Al2P2Pb7O15 (P2_1/c) by ML-DFT (r2SCAN) -> rigidity modulus 25.3 GPa
Cr2B3Co3 (P4mm), neutral V(B) center, boron chemical potential at its upper limit by ML-DFT (r2SCAN) -> ΔEf 1.45 eV